Estimates, from a fitted model

For each compound: ML-estimated static relative permittivity; ML-estimated volume per atom [Å³]
ZrNdPO6 = 14.8 12.90
Ti2MgSr2O7 = 54 12.00
FeI3 (P2_1/c) = 6.5 35.8
KCl0.98F0.02 = 4.78 30.9
Nb2ZrZnO8 (P2/c) = 25.6 11.49
BGeSbO = 15.4 17.71
Ba5Nb2As2O15 = 15.6 15.92
TiYPO6 = 15.3 11.80
NbSr5As3O15 = 11.4 14.76
VZnAgO4 = 9.6 12.97
RuYO3 = 14.5 11.47
BiSrRb3P4O14 = 10.8 15.97
Li6Ca3Hf5Te2O22 = 19.4 11.41
SrSnGe3O9 = 8.7 14.20
Co2MgGe2O7 = 9.5 10.64
Ti2CuBa2O7 = 20.1 14.38
CaZrSi3O9 = 8.3 12.88
MnI = 8.8 29.2
Cu1.92O0.9408S0.0192N0.12 = 8.1 13.14
CeNdPO6 = 13.3 13.47
Zr0.27Ti0.73GeO3 = 52 13.30
Cd2LiSiP3 = 14.4 20.3
PbTi0.35Hf0.65O3 = 216 13.66
GaCl = 22.5 25.6